Surrogate-model predictions

m-HfO2, interstitial N immediately neighbouring a single La atom replacing Hf / surrogate HSE06 (remark: shallow levels aren't counted) / ε(+3/+2) above the valence band maximum 0.31 eV